Surrogate-model predictions

formula & functional & remark & work of separation [J/m²] \\
\hline
Pm-3m NiAl(110) deposited on Immm CsO(011) & surrogate r²SCAN+rVV10 & this method failed a lab check: work of separation & 0.5 \\
Pnma PdSi(011) deposited on P4/mmm MnPd(001) & surrogate r²SCAN+rVV10 & - & 3.3 \\
P6/mmm SrPd5(0001) deposited on Pm-3m PrCd(111) & surrogate r²SCAN+rVV10 & - & 4.1 \\
I4/mmm Gd2BiO2(101) deposited on I-42m Cu2ZnGeS4(001) & surrogate r²SCAN+rVV10 & this method failed a lab check: work of separation & 1 \\
Fm-3m ZrC(100) deposited on F-43m CuI(110) & surrogate r²SCAN+rVV10 & this method failed a lab check: work of separation & 1 \\
B-terminated MoB2(0001)/Pt(111) interface & surrogate r²SCAN+rVV10 & this method has passed no lab check, and failed one on pairs that react & 3.5 \\
Sc(0001) on Li2O(111) (antifluorite structure) & surrogate r²SCAN+rVV10 & this method failed a lab check: a work of adhesion's change between two substrates & 0.8 \\
Sn-terminated CaSnO3(010)/Ca(111) interface & surrogate r²SCAN+rVV10 & this method failed a lab check: a work of adhesion's change between two substrates & 3.3 \\